{"formula": "amorphous Ag21Ge3Ta55Se21", "xc": "ML-r2SCAN+rVV10", "remark": "a learned potential made the glass", "ΔE_form [eV per atom]": -0.07}
{"formula": "tetragonal MnNi4", "sg": "I4/m, No. 87", "xc": "ML-r2SCAN, quasi-harmonic to first order", "mean linear thermal expansion coefficient at 300 K from r2SCAN [×10⁻⁶ K⁻¹]": 11.6}
{"formula": "orthorhombic Ta6FeNi5S18", "sg": "Cmcm, No. 63", "xc": "ML-r2SCAN+rVV10", "plasma frequency [eV]": 0.96}
{"formula": "MgInTlSe4", "sg": "I-4", "case": "Tl and In on each other's sites, charge: 0", "xc": "ML-r2SCAN+rVV10", "swap energy ΔE_swap for two nearby atoms [eV]": 0.16}
{"formula": "monoclinic ScSbO4", "sg": "P2_1/c, No. 14", "case": "O-site F (F(O)), in the growth regime where the defect forms most readily", "xc": "ML-r2SCAN with HSE06 band edges", "remark": "further charges may be stable", "energy of defect formation with the Fermi level at the gap centre [eV]": -0.14}
{"formula": "Ba2MgB2Te6", "sg": "Cm", "xc": "ML-HSE", "predicted band gap [eV]": 1.68}
{"formula": "amorphous Ta0.62Zn0.38O1.93", "xc": "ML-r2SCAN with HSE06's shift", "remark": "a learned potential made the glass; this method failed a lab check", "predicted Tauc gap energy ET [eV]": 4.70}
{"formula": "monoclinic Ag2FeNpO6", "sg": "C2/m, No. 12", "xc": "ML-r2SCAN+U and HSE06", "ε(0)": 23.0}
{"formula": "BaO", "sg": "Fm-3m", "case": "interstitial H", "xc": "ML-HSE", "remark": "further charges may be stable", "(0/+) thermodynamic transition level above the valence band edge [eV]": 2.99}
{"formula": "hexagonal Cd2Co3W2O11", "sg": "P6_3/m, No. 176", "xc": "ML-r²SCAN", "heat of formation [eV per atom]": -1.71}
{"formula": "amorphous Y0.64Zr0.21B0.15", "xc": "ML-r²SCAN", "remark": "a learned potential made the glass", "material density [g/cm³]": 4.76}
{"formula": "Ba3Mg4(BO3)3F5", "sg": "P63mc", "xc": "ML-r²SCAN", "rigidity modulus [GPa]": 47.9}
{"formula": "BaZrCdAs3", "sg": "P21/m", "xc": "ML-HSE", "predicted band gap [eV]": 0.00}
{"formula": "Pd4S(001) (P-42_1c) deposited on TiS2(0001) (P-3m1)", "xc": "ML-r2SCAN+rVV10", "remark": "this method failed a lab check", "work of separation [J/m^2]": 1.80}
{"formula": "junction between KTaxNb1−xO3 (x = 0.75) and SrSnO3 on a (001) KTaO3 substrate", "xc": "an ML model of a dielectric-dependent hybrid + spin-orbit coupling", "remark": "this method failed a lab check", "barrier height for holes going from KTa0.75Nb0.25O3 to SrSnO3 [eV]": 0.52}
{"formula": "amorphous Sn0.34Zn0.34In0.32O1.5", "xc": "ML-r²SCAN", "remark": "a learned potential made the glass", "static dielectric constant ε0": 15.2}